{"formula": "tantalum gold palladium antimonide (Ta₂AuPd₃Sb₄)", "sg": "P-4m2", "xc": "ML-DFT-r2SCAN", "elastic constant (C11) [GPa]": 152}
{"formula": "Fe₄Hf₄SbP₃O₂₄", "sg": "P312", "xc": "ML-r²SCAN+U", "elastic constant (C11) [GPa]": 256}
{"formula": "ZnCrLi₂As₂O₂", "sg": "P-4m2", "xc": "ML-DFT-r2SCAN", "hydrostatic bulk modulus [GPa]": 62}
{"formula": "Cd3SnTe5", "sg": "P1", "xc": "ML-r²SCAN+rVV10", "Young's modulus [GPa]": 34.6}
{"formula": "Pd6ZnBi", "sg": "P4/mmm", "xc": "ML-DFT-r2SCAN", "interband ε2 (3 eV)": 13.3}
{"formula": "hexagonal BN(0001) covered by Ir(100)", "xc": "ML-r²SCAN+rVV10", "shortest distance across [Å]": 3.04}
{"formula": "SrCa₂MgCu intermetallic", "sg": "P4/mmm", "xc": "ML-DFT-r2SCAN", "absorption of a small sphere in water (400 to 700 nm) [μm²/μm³]": 49.8}
{"formula": "Hf2Co3In", "sg": "P4/mmm", "xc": "ML-DFT-r2SCAN", "volume [Å³/atom]": 15.6}
{"formula": "Zn₅Ni₂ intermetallic", "sg": "I4/mmm", "xc": "ML-DFT-r2SCAN", "spin polarisation of current [%]": 33}
{"formula": "Ca6ThTe2H12", "sg": "I4mm", "xc": "ML-DFT-r2SCAN", "volume [Å³/atom]": 14.8}
{"formula": "TaAl₃Sr₃Ge₂O₁₄", "sg": "P321", "xc": "ML-DFT-HSE06", "birefringence": 0.032}
{"formula": "MnCoZnGa intermetallic", "sg": "F-43m", "xc": "ML-DFT-r2SCAN", "reflectance (633 nm) [%]": 51.2}